Learned estimates of DFT results for possibly hypothetical materials (not first-principles results):

Li4Ga4Te3Se3S2 in C2 was studied in ML-DFT (r2SCAN), where its Fröhlich coupling constant α for electrons equals 0.8. TmMg₃Ga₆SiAgS₁₆ in P2₁2₁2₁ was studied in ML-r²SCAN+rVV10 and r²SCAN, where its Fröhlich coupling constant α for electrons equals 1.2. Rb₂Y₃BO₄N₂ in R3̄m was studied in ML-DFT (r2SCAN), where its Fröhlich coupling constant α for electrons equals 2.2. Within ML-r²SCAN+U, Cu₂MgNiO₆ in R3̄ is found to have a Fröhlich coupling constant α for electrons of 0.8. Ca₂MgF₆ in Pca2₁ was studied in ML-DFT (r2SCAN), where its Fröhlich coupling constant α for electrons equals 5. Within ML-r²SCAN+rVV10 and r²SCAN, In2TeS in P-6m2 is found to have a Fröhlich coupling constant α for electrons of 0.26. Within ML-DFT (r2SCAN), Ba₇RaV₈AsP₇O₄₈ in P2₁/c is found to have a Fröhlich coupling constant α for electrons of 16. Within ML-r²SCAN+rVV10 and r²SCAN, SiP₂O₆H₂ in P3̄m1 is found to have a Fröhlich coupling constant α for electrons of 2.0. SrCaAg2As2 in Pm-3 was studied in ML-r²SCAN+rVV10 and r²SCAN, where its Fröhlich coupling constant α for electrons equals 0.27. Mg₂NbPt₃Sb₃ in Cc was studied in ML-DFT (r2SCAN), where its Fröhlich coupling constant α for electrons equals 0.10. Within ML-r²SCAN+rVV10 and r²SCAN, BiAsGe₂S₆ in C2/c is found to have a Fröhlich coupling constant α for electrons of 1.2. ScInO₃ in P6₃/mmc was studied in ML-DFT (r2SCAN), where its Fröhlich coupling constant α for electrons equals 1.5. Within ML-DFT (r2SCAN), BaSi3B2SO9 in Pbcm is found to have a Fröhlich coupling constant α for electrons of 2.8. Within ML-r²SCAN+rVV10 and r²SCAN, Ba₈RaSb₆ in R3̄ is found to have a Fröhlich coupling constant α for electrons of 1.2. Within ML-DFT (r2SCAN), CaAu₂O₄ in I4₁/a is found to have a Fröhlich coupling constant α for electrons of 1.9. Cs₆CdTe₄ in P6₃mc was studied in ML-r²SCAN+rVV10 and r²SCAN, where its Fröhlich coupling constant α for electrons equals 1.9. AuLiAl₂Se₄ in I4̄2m was studied in ML-DFT (r2SCAN), where its Fröhlich coupling constant α for electrons equals 0.5. Tl5Os3S2Br4Cl18 in P212121 was studied in ML-r²SCAN+rVV10 and r²SCAN, where its Fröhlich coupling constant α for electrons equals 6. Within ML-DFT (r2SCAN), Bi₂ZnPtO₆ in P2₁/c is found to have a Fröhlich coupling constant α for electrons of 1.8. Within ML-r²SCAN+rVV10 and r²SCAN, SrCuScSe₃ in Cmcm is found to have a Fröhlich coupling constant α for electrons of 1.5. ThMnF₈ in P2₁/m was studied in ML-DFT (r2SCAN), where its Fröhlich coupling constant α for electrons equals 9. Within ML-DFT (r2SCAN), CaSrMgTeO6 in P21 is found to have a Fröhlich coupling constant α for electrons of 2.2. WMo₃Se₂S₆ in P6̄m2 was studied in ML-r²SCAN+rVV10 and r²SCAN, where its Fröhlich coupling constant α for electrons equals 0.014. Within ML-DFT (r2SCAN), CaLa2PdO6 in R3 is found to have a Fröhlich coupling constant α for electrons of 4. BaSbF₅ in Pbcm was studied in ML-DFT (r2SCAN), where its Fröhlich coupling constant α for electrons equals 5. InCo₂O₆ in P1 was studied in ML-r²SCAN+U+rVV10 and r²SCAN+U, where its Fröhlich coupling constant α for electrons equals 2.5. Within ML-r²SCAN+U, SrPtTeO₆ in P312 is found to have a Fröhlich coupling constant α for electrons of 4. SrLu₂Ge₃TeO₁₃ in P1̄ was studied in ML-DFT (r2SCAN), where its Fröhlich coupling constant α for electrons equals 2.3. Ca₂NiF₆ in Pnnm was studied in ML-DFT (r2SCAN), where its Fröhlich coupling constant α for electrons equals 16. Within ML-DFT (r2SCAN), colquiriite LiCaAlF₆ is found to have a Fröhlich coupling constant α for electrons of 4. Ga12SbP11 in Cm was studied in ML-r²SCAN+rVV10 and r²SCAN, where its Fröhlich coupling constant α for electrons equals 0.13. Within ML-r²SCAN+U, CsRaCoCuO4 in P212121 is found to have a Fröhlich coupling constant α for electrons of 8.